# Estimates from a network trained on simulations for real and hypothetical materials

glassy Ga0.52Y0.48OxNy (N/(N+O) = 0.34)
functional: an ML model of a learned potential
mass density: 4.8 g/cc

tetragonal Ta2B (001)/trigonal GaPO4 (10-12) interface
functional: ML-r2SCAN+rVV10 with HSE06 band edges
remark: this method failed a lab check
n-type barrier height: 1.7 eV

monolayer MoSSe (Se side down) on Ta2Se
functional: ML-r2SCAN+rVV10 with HSE06 band edges
remark: this method failed a lab check
n-type barrier height: 0.4 eV

lead manganese indium chloride (PbMnInCl5) [C2/c]
functional: ML-DFT-HSE06
estimated band gap E_g: 4.1 eV

β-Al1.25In0.5Ga0.25O3/β-Al0.5Ga1.5O3 on β-Al1.25Ga0.75O3(010)
functional: an ML model of a dielectric-dependent hybrid+SOC
remark: this method failed a lab check
conduction band offset (β-Al0.5Ga1.5O3 relative to β-Al1.25In0.5Ga0.25O3): 0.2 eV

(Eu,Sr)O_x-inserted amorphous SiO2/HfO2 (inserted cations: 75% Eu, 25% Sr)
functional: ML-DFT-r2SCAN
remark: a learned potential made the glass; this method failed a lab check; the HfO2 is largely crystalline
threshold-voltage change (ΔV_TH): -0.62 V

Cs5Sn2Ge2As6P [P4/nmm], temperature: 300
functional: ML-r2SCAN+rVV10
κ_L (avg., isotopically pure, 300 K, r2SCAN-BTE): 0.6 W m-1 K-1

tetragonal In (101)/cubic ThTe (110) interface
functional: ML-r2SCAN+rVV10
remark: this method failed a lab check
work of interfacial separation: 1.5 J m⁻²

intermetallic Sr6NiAg [P-31c]
functional: ML-DFT-r2SCAN
free-carrier plasma frequency: 1.9 eV

Ag2SbTe2AsS2 (010) [P2_1/c], from the bulk band edges
functional: ML-DFT-r2SCAN
VBM depth below vacuum: 5.1 eV

intermetallic Mo3In2 [P-3m1]
functional: ML-r2SCAN, quasi-harmonic to first order
r2SCAN-calculated average linear thermal expansivity at T = 300 K: 10 ×10⁻⁶ K⁻¹

zinc iron tantalum oxide (Zn2FeTa2O8) [C2/c]
functional: ML-r2SCAN+U and HSE06
low-frequency dielectric constant: 17

calcium zinc tin fluoride (Ca2ZnSnF8) [P2/m], Sn-site vacancy (VSn)
functional: ML-DFT-HSE06
remark: further charges may be stable
trap level E_t − E_v (0/−1): 1.2 eV

calcium titanium oxide (Ca6TiO8) [Fm-3m], neutral Ca-site vacancy (VCa), Ca-rich
functional: ML-DFT-r2SCAN
E_form: 9.2 eV

palladium copper silicide (Pd3Cu2Si) [Cmmm], (120) surface
functional: ML-RPBE
RPBE E_ad(CO): -0.8 eV

glassy SiO2-La2O3-P2O5 (28.1 mol% La2O3 and 8.9 mol% P2O5, balance SiO2)
functional: ML-r2SCAN+rVV10
remark: a learned potential made the glass
mass density: 4.3 g/cc